Rough figures, taken from calculations and perturbed at random.

Our approximate r2SCAN with HSE06 band edges estimate of the electron barrier for a WB$_2$ contact on GaN(10$\bar{1}$0) (remark: this method failed its lab check) is 0.53 eV.
Applied to a N–N defect pair (N$_{\mathrm{O}}$–N$_{\mathrm{O}}$) in Mg1 O1 (No. 225), approximate PBE0 gives the binding energy (positive if they attract) (N_O(+1) + N_O(+2) → N_O–N_O(+3)) as about 4.02 eV.
The migration barrier (in all three dimensions) for S migration by the interstitial mechanism in Al2O3 (R-3c, corundum, charge +2), according to approximate r2SCAN, is about 2.5 eV.
Applied to Ru diffusing interstitially in bixbyite In$_2$O$_3$ (q=+4, unpaired electrons: 2) (remark: The lowest form's or the saddle's largest moves, in the smaller cell and then in HSE06, add up to over 0.8 Å, so HSE06's value is less sure), approximate HSE06 gives the migration barrier (in all three dimensions) as 1.03 eV.
Within the approximate r2SCAN approximation, the upper bound on the migration barrier (in all three dimensions) for vacancy-assisted diffusion of substitutional F on O sites in tetragonal ZrO$_2$ (q=+1) (remark: At the highest saddle the closed shell isn't the lowest electronic state) takes the value 2.23 eV.
Approximate HSE06 + SOC predicts the hole barrier from the first layer into the second for the Al$_{0.625}$Ga$_{0.375}$As$_{0.4375}$Sb$_{0.5625}$–InGaAs (56.25% In) heterointerface, (001) orientation, at the in-plane lattice constant of InP to be 0.33 eV.
At the approximate r2SCAN level, the energy relative to the main interface site (in place of Si, in the sixth atomic layer of Si0.25Ge0.75) for Ge on (001)-oriented Si$_{0.25}$Ge$_{0.75}$ with Te occupying Ge or Si lattice sites at the interface (1.59×10¹⁴ cm⁻²) (remark: the alloy is an ordered stand-in) is about 0.05 eV.
Approximate r2SCAN predicts the segregation energy (from the interior of In0.5Al0.5As) for an interstitial fluorine atom at the interface of In$_{0.5}$Al$_{0.5}$As grown on (001)-oriented In$_{0.5}$Ga$_{0.5}$As (0.72×10¹⁴ cm⁻²) to be about -0.01 eV.
As for a C–vacancy defect pair (C$_{\mathrm{N}}$–V$_{\mathrm{N}}$) in w-AlN, the binding energy (positive if they attract) (between neutral defects) with approximate HSE06 comes out at about 3.00 eV.
Note that the approximate r2SCAN segregation energy at the deepest site for the Ru(Ta) alloy at 850 K is about -0.23 eV.
Method: approximate HSE06; property: partition energy (inside In0.5Ga0.5P less inside GaAs); structure: substitutional C on the As or P site at the In$_{0.5}$Ga$_{0.5}$P/GaAs(001) heterointerface (1.56×10¹⁴ cm⁻²); value: 0.4 eV.
